Machine-learning estimates for real and hypothetical materials (not first-principles results):

With an ML model of a dielectric-dependent hybrid + SOC, we obtain for YScO3/SrSnO3 on PbSnO3(001) (remark: this method failed a lab check) a band offset VBM(YScO3) − VBM(SrSnO3) of 0.7 eV.
Calculations on Ca0.5Pb0.5SnO3/Ba0.5Sr0.5TiO3 on SrSn0.5Ti0.5O3(001) with an ML model of a dielectric-dependent hybrid + SOC (remark: this method failed a lab check) yield a band offset VBM(Ca0.5Pb0.5SnO3) − VBM(Ba0.5Sr0.5TiO3) of 0.4 eV.
Calculations on the PbZrxTi1−xO3 (x = 0.25)/NaTaxSb1−xO3 (x = 0.5) heterojunction, pseudomorphic on LaAl0.75Sc0.25O3(001) with an ML model of a dielectric-dependent hybrid + SOC (remark: this method failed a lab check) yield a band offset VBM(PbZr0.25Ti0.75O3) − VBM(NaTa0.5Sb0.5O3) of 2.0 eV.
Calculations on the β-Al0.75In0.5Ga0.75O3/β-AlxIn1−xGaO3 (x = 0.75) heterojunction, pseudomorphic on β-Ga2O3(001) with an ML model of a dielectric-dependent hybrid + SOC (remark: this method failed a lab check) yield a band offset VBM(β-Al0.75In0.5Ga0.75O3) − VBM(β-Al0.75In0.25GaO3) of 0.1 eV.
With an ML model of a dielectric-dependent hybrid + SOC, we obtain for the SrxCa1−xTiO3 (x = 0.5)/YGaxIn1−xO3 (x = 0.5) heterojunction, pseudomorphic on KTaO3(001) (remark: this method failed a lab check) a band offset VBM(Sr0.5Ca0.5TiO3) − VBM(YGa0.5In0.5O3) of 0.3 eV.
Calculations on the CaxPb1−xSnO3 (x = 0.5)/Sr0.5Pb0.5Hf0.5Ti0.5O3 heterojunction, pseudomorphic on PrScO3(001) with an ML model of a dielectric-dependent hybrid + SOC (remark: this method failed a lab check) yield a band offset VBM(Ca0.5Pb0.5SnO3) − VBM(Sr0.5Pb0.5Hf0.5Ti0.5O3) of -0.2 eV.
With an ML model of a dielectric-dependent hybrid + SOC, we obtain for the BaTiO3/KxNa1−xNbO3 (x = 0.5) heterojunction, pseudomorphic on SrTiO3(001) (remark: this method failed a lab check) a band offset VBM(BaTiO3) − VBM(K0.5Na0.5NbO3) of 0.4 eV.
With an ML model of a dielectric-dependent hybrid + SOC, we obtain for β-AlGaO3/β-In0.5Ga1.5O3 on β-Al0.75In0.25GaO3(010) (remark: this method failed a lab check) a band offset VBM(β-AlGaO3) − VBM(β-In0.5Ga1.5O3) of -0.1 eV.
With an ML model of a dielectric-dependent hybrid + SOC, we obtain for the BaxPb1−xHfO3 (x = 0.5)/LaAlxIn1−xO3 (x = 0.75) heterojunction, pseudomorphic on LaAl0.75In0.25O3(001) (remark: this method failed a lab check) a band offset VBM(Ba0.5Pb0.5HfO3) − VBM(LaAl0.75In0.25O3) of 0.8 eV.
Calculations on LaInO3/Ba0.5Sr0.5HfO3 on CaHfO3(001) with an ML model of a dielectric-dependent hybrid + SOC (remark: this method failed a lab check) yield a band offset VBM(LaInO3) − VBM(Ba0.5Sr0.5HfO3) of 0.7 eV.
With an ML model of a dielectric-dependent hybrid + SOC, we obtain for the K0.5Na0.5Nb0.75Sb0.25O3/CaSnO3 heterojunction, pseudomorphic on PrScO3(001) (remark: this method failed a lab check) a band offset VBM(K0.5Na0.5Nb0.75Sb0.25O3) − VBM(CaSnO3) of 0.6 eV.
With an ML model of a dielectric-dependent hybrid + SOC, we obtain for the β-AlInxGa1−xO3 (x = 0.25)/β-AlGaO3 heterojunction, pseudomorphic on β-Al0.5In0.5GaO3(010) (remark: this method failed a lab check) a band offset VBM(β-AlIn0.25Ga0.75O3) − VBM(β-AlGaO3) of -0.1 eV.
Calculations on the KTaxSb1−xO3 (x = 0.75)/CaxPb1−xSnO3 (x = 0.5) heterojunction, pseudomorphic on K0.5Ag0.5TaO3(001) with an ML model of a dielectric-dependent hybrid + SOC (remark: this method failed a lab check) yield a band offset VBM(KTa0.75Sb0.25O3) − VBM(Ca0.5Pb0.5SnO3) of -1.1 eV.
With an ML model of a dielectric-dependent hybrid + SOC, we obtain for the LaGaO3/AgTaxSb1−xO3 (x = 0.25) heterojunction, pseudomorphic on SrHfO3(001) (remark: this method failed a lab check) a band offset VBM(LaGaO3) − VBM(AgTa0.25Sb0.75O3) of -0.5 eV.
Calculations on the BaxSr1−xHfO3 (x = 0.5)/LaAlxY1−xO3 (x = 0.5) heterojunction, pseudomorphic on GdScO3(001) with an ML model of a dielectric-dependent hybrid + SOC (remark: this method failed a lab check) yield a band offset VBM(Ba0.5Sr0.5HfO3) − VBM(LaAl0.5Y0.5O3) of -0.4 eV.
With an ML model of a dielectric-dependent hybrid + SOC, we obtain for KTa0.5Nb0.5O3/PbGeO3 on Sr0.5Pb0.5SnO3(001) (remark: this method failed a lab check) a band offset VBM(KTa0.5Nb0.5O3) − VBM(PbGeO3) of -0.7 eV.
Calculations on the LaxBi1−xScO3 (x = 0.5)/LaScO3 heterojunction, pseudomorphic on KTaO3(001) with an ML model of a dielectric-dependent hybrid + SOC (remark: this method failed a lab check) yield a band offset VBM(La0.5Bi0.5ScO3) − VBM(LaScO3) of 0.9 eV.
With an ML model of a dielectric-dependent hybrid + SOC, we obtain for β-Ga2O3/β-Al1.25In0.5Ga0.25O3 on β-AlGaO3(010) (remark: this method failed a lab check) a band offset VBM(β-Ga2O3) − VBM(β-Al1.25In0.5Ga0.25O3) of 0.1 eV.
With an ML model of a dielectric-dependent hybrid + SOC, we obtain for the β-AlGaO3/β-Al0.25In0.25Ga1.5O3 heterojunction, pseudomorphic on β-Al0.5Ga1.5O3(−201) (remark: this method failed a lab check) a band offset VBM(β-AlGaO3) − VBM(β-Al0.25In0.25Ga1.5O3) of -0.3 eV.
With an ML model of a dielectric-dependent hybrid + SOC, we obtain for the PbTiO3/PbHfxTi1−xO3 (x = 0.25) heterojunction, pseudomorphic on PbZr0.5Ge0.5O3(001) (remark: this method failed a lab check) a band offset VBM(PbTiO3) − VBM(PbHf0.25Ti0.75O3) of 0.1 eV.
With an ML model of a dielectric-dependent hybrid + SOC, we obtain for NaTaO3/SrTi0.25Ge0.75O3 on Ba0.5Sr0.5TiO3(001) (remark: this method failed a lab check) a band offset VBM(NaTaO3) − VBM(SrTi0.25Ge0.75O3) of -0.4 eV.
With an ML model of a dielectric-dependent hybrid + SOC, we obtain for the SrHfxSn1−xO3 (x = 0.25)/K0.5Na0.5Ta0.5Nb0.5O3 heterojunction, pseudomorphic on Sr0.5Ca0.5SnO3(001) (remark: this method failed a lab check) a band offset VBM(SrHf0.25Sn0.75O3) − VBM(K0.5Na0.5Ta0.5Nb0.5O3) of -0.6 eV.
With an ML model of a dielectric-dependent hybrid + SOC, we obtain for the PbTixGe1−xO3 (x = 0.25)/KxNa1−xSbO3 (x = 0.5) heterojunction, pseudomorphic on La0.5Y0.5ScO3(001) (remark: this method failed a lab check) a band offset VBM(PbTi0.25Ge0.75O3) − VBM(K0.5Na0.5SbO3) of 1.3 eV.
With an ML model of a dielectric-dependent hybrid + SOC, we obtain for the β-Al1.25In0.25Ga0.5O3/β-AlxIn1−xGaO3 (x = 0.75) heterojunction, pseudomorphic on β-Ga2O3(001) (remark: this method failed a lab check) a band offset VBM(β-Al1.25In0.25Ga0.5O3) − VBM(β-Al0.75In0.25GaO3) of -0.2 eV.
With an ML model of a dielectric-dependent hybrid + SOC, we obtain for the LaAlxY1−xO3 (x = 0.5)/BaZrO3 heterojunction, pseudomorphic on SrTiO3(001) (remark: this method failed a lab check) a band offset VBM(LaAl0.5Y0.5O3) − VBM(BaZrO3) of 0.3 eV.
Calculations on the LaxY1−xInO3 (x = 0.5)/NaSbO3 heterojunction, pseudomorphic on NdScO3(001) with an ML model of a dielectric-dependent hybrid + SOC (remark: this method failed a lab check) yield a band offset VBM(La0.5Y0.5InO3) − VBM(NaSbO3) of 0.7 eV.
Calculations on SrHf0.5Sn0.5O3/Ba0.5Pb0.5TiO3 on NdGaO3(001) with an ML model of a dielectric-dependent hybrid + SOC (remark: this method failed a lab check) yield a band offset VBM(SrHf0.5Sn0.5O3) − VBM(Ba0.5Pb0.5TiO3) of -1.7 eV.
Calculations on the β-AlInxGa1−xO3 (x = 0.5)/β-Al1.5In0.25Ga0.25O3 heterojunction, pseudomorphic on β-Al0.75In0.5Ga0.75O3(001) with an ML model of a dielectric-dependent hybrid + SOC (remark: this method failed a lab check) yield a band offset VBM(β-AlIn0.5Ga0.5O3) − VBM(β-Al1.5In0.25Ga0.25O3) of 0.3 eV.
Calculations on NaSbO3/YLuO3 on LaGaO3(001) with an ML model of a dielectric-dependent hybrid + SOC (remark: this method failed a lab check) yield a band offset VBM(NaSbO3) − VBM(YLuO3) of -1.4 eV.
With an ML model of a dielectric-dependent hybrid + SOC, we obtain for the β-Al0.75In0.5Ga0.75O3/β-Ga2O3 heterojunction, pseudomorphic on β-Al0.75Sc0.25LuO3(010) (remark: this method failed a lab check) a band offset VBM(β-Al0.75In0.5Ga0.75O3) − VBM(β-Ga2O3) of 0.1 eV.
Calculations on the β-Al0.75In0.5Ga0.75O3/β-(InxGa1−x)2O3 (x = 0.125) heterojunction, pseudomorphic on β-In0.25Ga1.75O3(001) with an ML model of a dielectric-dependent hybrid + SOC (remark: this method failed a lab check) yield a band offset VBM(β-Al0.75In0.5Ga0.75O3) − VBM(β-In0.25Ga1.75O3) of 0.0 eV.
Calculations on the LaAlxIn1−xO3 (x = 0.5)/NaSbO3 heterojunction, pseudomorphic on BiAl0.5Sc0.5O3(001) with an ML model of a dielectric-dependent hybrid + SOC (remark: this method failed a lab check) yield a band offset VBM(LaAl0.5In0.5O3) − VBM(NaSbO3) of 0.8 eV.